| Crystal | Space group | System | Theory | Remark | Result |
|---|---|---|---|---|---|
| Ta solute in Ru at 550 K | - | - | ML-r2SCAN | - | free energy of segregation to grain boundaries -0.26 eV |
| amorphous Co41La36Al23 oxide | - | - | ML-r2SCAN with HSE06's shift | a learned potential made the glass; this method failed a lab check | estimated Tauc gap 4.19 eV |
| Zn13Al2O16 | R-3m | (0001) surface | ML-r2SCAN | - | surface energy 0.87 J/m² |
| Ca6Be3Cd3TeSe11 | I-4, tetragonal | - | ML-r2SCAN and r2SCAN+rVV10 | - | static permittivity 10.2 |
| U2Cd3Ag2B4O16 | Pbcm, orthorhombic | - | ML-HSE06 | - | electronic permittivity 3.57 |
| zinc telluride (110) contacted by YGa2 | - | - | ML-r2SCAN with HSE06 band edges | this method failed a lab check | electron barrier 0.91 eV |
| TmAl | Pm-3m | - | ML-r2SCAN | without LO-TO splitting | top optical phonon 220 cm⁻¹ |
| orthorhombic AuSn4(010) contact to cubic barium oxide (100) | - | - | ML-r2SCAN+rVV10 with HSE06 band edges | this method failed a lab check | electron barrier 0.94 eV |
| a-Si12Sb9Se79 (at.%) | - | - | ML-r2SCAN+D3 | a learned potential made the glass | estimated gap without tail states 1.56 eV |
| ScGeSe3 | P-31m, trigonal | temperature: 300 | ML-r2SCAN+rVV10 | - | mean lattice thermal conductivity with one isotope of each element at 300 K by the Boltzmann equation in r2SCAN 6.7 W/(m K) |
| Pd(111) on TaC(110) (rock salt structure) | - | - | ML-r2SCAN+rVV10 | this method failed a lab check | work of separation 4.57 J/m² |
| junction between In0.6875Al0.3125As0.625P0.375 and Al0.625Ga0.375As0.4375Sb0.5625 grown on InP(001) | - | - | ML-HSE06 with spin–orbit coupling | this method failed a lab check | hole barrier from the first layer into the second -0.50 eV |